A fitted model's guesses for possibly hypothetical materials (not calculations)

With ML-HSE06 with spin–orbit coupling, we obtain for the InAs/Al0.125Ga0.875As0.875P0.125 heterojunction on GaSb(001) (remark: this method failed a lab check) a hole barrier from the first layer into the second of -0.24 eV.
With ML-HSE06 with spin–orbit coupling, we obtain for Hg0.1875Zn0.8125S0.4375Se0.5625/Ge0.96875Sn0.03125 on Si0.75Ge0.25(001) (remark: this method failed a lab check) a hole barrier from the first layer into the second of -1.53 eV.
With ML-HSE06 with spin–orbit coupling, we obtain for the In0.25Al0.125Ga0.625As/InGaSb (In fraction 0.25) heterojunction on InAs(001) (remark: this method failed a lab check) a hole barrier from the first layer into the second of -0.52 eV.
With ML-HSE06 with spin–orbit coupling, we obtain for the InP/AlPSb (Sb fraction 0.375) heterojunction on GaAs(001) (remark: this method failed a lab check) a hole barrier from the first layer into the second of -0.29 eV.
With ML-HSE06 with spin–orbit coupling, we obtain for the Cd0.9375Mg0.0625S0.5Te0.5/AlAsSb (Sb fraction 0.875) heterojunction on GaSb(110) (remark: this method failed a lab check) a hole barrier from the first layer into the second of -0.83 eV.
With ML-HSE06 with spin–orbit coupling, we obtain for the GaSb/In0.4375Al0.5625As0.4375Sb0.5625 heterojunction on GaSb(001) (remark: this method failed a lab check) a hole barrier from the first layer into the second of 0.47 eV.
Calculations on ZnS0.3125Te0.6875/Si on Si0.75Ge0.25(110) with ML-HSE06 with spin–orbit coupling (remark: this method failed a lab check) yield a hole barrier from the first layer into the second of 0.25 eV.
Calculations on InP/In0.25Al0.6875Ga0.0625As on GaAs(001) with ML-HSE06 with spin–orbit coupling (remark: this method failed a lab check) yield a hole barrier from the first layer into the second of -0.04 eV.